Surrogate-model predictions

hexagonal AlB2(0001)/monoclinic HfTe3(001) was studied in ML-estimated r2SCAN+rVV10, where its work of separation (WoS) equals 0.51 J/m².
Within ML-estimated r2SCAN+rVV10, orthorhombic TiB(001)/hexagonal LaSeF(10-10) (remark: this method failed a lab check: work of separation) is found to have a work of separation (WoS) of 1.62 J/m².
Within ML-estimated r2SCAN+rVV10, Ce(111) on Ni2Si(210) (Co2Si structure) (remark: this method has passed no lab check, and failed one on pairs that react) is found to have an interfacial cleavage energy of 3.25 J/m².
tetragonal W5Si3(110)/hexagonal LaZn5(11-21) was studied in ML-estimated r2SCAN+rVV10, where its work of separation (WoS) equals 3.11 J/m².
Within ML-estimated r2SCAN+rVV10, TiO2(100) (P42/mnm)/hexagonal LiO(10-12) is found to have a work of separation (WoS) of 1.82 J/m².
Within ML-estimated r2SCAN+rVV10, hexagonal RhTe(10-10)/cubic LuN(100) (remark: this method failed a lab check: work of separation) is found to have a work of separation (WoS) of 0.76 J/m².
tetragonal MnPd(001)/cubic SrTiO3(100) was studied in ML-estimated r2SCAN+rVV10 (remark: this method failed a lab check: work of separation), where its work of separation (WoS) equals 2.43 J/m².
Within ML-estimated r2SCAN+rVV10, Li(110) on Ta2Si(112) (CuAl2 structure) (remark: this method has passed no lab check, and failed one on pairs that react) is found to have an interfacial cleavage energy of 2.12 J/m².
Within ML-estimated r2SCAN+rVV10, hexagonal RhTe(10-11)/cubic MnS(100) (remark: this method failed a lab check: work of separation) is found to have a work of separation (WoS) of 1.06 J/m².
Within ML-estimated r2SCAN+rVV10, tetragonal Ba2ZnN2(101)/orthorhombic Ag2GeS3(100) is found to have a work of separation (WoS) of 0.96 J/m².
hexagonal YbSi2(11-20)/hexagonal Hf2S(0001) was studied in ML-estimated r2SCAN+rVV10, where its work of separation (WoS) equals 2.85 J/m².
Within ML-estimated r2SCAN+rVV10, Pm-3m CoAl(100) on Fm-3m Cu(110) is found to have a work of separation (WoS) of 4.34 J/m².
Within ML-estimated r2SCAN+rVV10, cubic TiRu(100)/orthorhombic FeAl3Si2(001) is found to have a work of separation (WoS) of 5.45 J/m².
Within ML-estimated r2SCAN+rVV10, Im-3m Li(100) on F-43m BeSe(100) (remark: this method failed a lab check: work of separation) is found to have a work of separation (WoS) of 1.1 J/m².
Within ML-estimated r2SCAN+rVV10, tetragonal Ta3B2(100)/tetragonal Hf2Ge(101) is found to have a work of separation (WoS) of 4.21 J/m².
Within ML-estimated r2SCAN+rVV10, P6/mmm HfB2(0001) on P63/mmc CuS(0001) is found to have a work of separation (WoS) of 4.55 J/m².